Estimated by a model fitted to DFT

We ran ML-DFT-HSE06 on the (Mg_Ga + Ni_Ga) complex in zinc blende gallium arsenide [F-43m] and found that its pairing energy (energy released on pairing) for neutral pair from neutral constituents is 0.15 eV. When Ba on Zn's site next to Se on O's site in wurtzite ZnO [P63mc] is calculated with ML-DFT-HSE06, the pairing energy (energy released on pairing) for neutral pair from neutral constituents is -0.14 eV. When the (Zn_Al + Zn_Al) complex in w-aluminum nitride is calculated with surrogate DFT-HSE06, the pairing energy (energy released on pairing) for (Zn_Al–Zn_Al)^2- formed from Zn_Al^- + Zn_Al^- is -0.6 eV. When Ge on Zn's site next to In on Zn's site in zinc-blende ZnSe [F-43m] is calculated with ML-estimated DFT-HSE06, the pairing energy (energy released on pairing) for n-type limit, E_F = E_c is 0.19 eV.